Estimated by a model fitted to DFT

[ML-estimated r2SCAN+rVV10] Sc(0001) on KBr(001) (rock salt structure) (remark: this method failed a lab check: a work of adhesion's change between two substrates): separation work = 0.53 J/m2
[ML-estimated r2SCAN+rVV10] CaSO4 (001) (Cmcm) on BiVO4 (110) (C2/c): ideal work of separation (W_sep) = 0.51 J/m2
[ML-estimated r2SCAN+rVV10] P21/c MoO2(10-1) on P-421c Pd4Se(110): ideal work of separation (W_sep) = 1.55 J/m2
[ML-estimated r2SCAN+rVV10] Cr(110) on PtCoO2(01−12) (delafossite structure) (remark: this method has passed no lab check, and failed one on pairs that react): separation work = 3.7 J/m2
[ML-estimated r2SCAN+rVV10] TmAu (110) (Pm-3m) on BaAgP (10-10) (P6_3/mmc) (remark: this method failed a lab check: work of separation): ideal work of separation (W_sep) = 1.31 J/m2
[ML-estimated r2SCAN+rVV10] Nb3Pt (110) (Pm-3n) on Fe (100) (Im-3m): ideal work of separation (W_sep) = 4.96 J/m2
[ML-estimated r2SCAN+rVV10] Ba2ZrO4 (001) (I4/mmm) on LaSF (001) (P4/nmm): ideal work of separation (W_sep) = 0.67 J/m2
[ML-estimated r2SCAN+rVV10] CuS (0001) (P6_3/mmc) on CaMoO4 (112) (I4_1/a) (remark: this method failed a lab check: work of separation): ideal work of separation (W_sep) = 0.59 J/m2
[ML-estimated r2SCAN+rVV10] PdCoO2 (0001) (R-3m) on Cr2AlC (0001) (P6_3/mmc): ideal work of separation (W_sep) = 6.7 J/m2
[ML-estimated r2SCAN+rVV10] PtIn2 (111) (Fm-3m) on TiO (20-1) (C2/m): ideal work of separation (W_sep) = 1.72 J/m2
[ML-estimated r2SCAN+rVV10] I4/mcm W5Si3(110) on P63/mmc Ti(10-10): ideal work of separation (W_sep) = 4.78 J/m2
[ML-estimated r2SCAN+rVV10] HfW2 (100) (Fd-3m) on LaCuO3 (01-12) (R-3c): ideal work of separation (W_sep) = 8.19 J/m2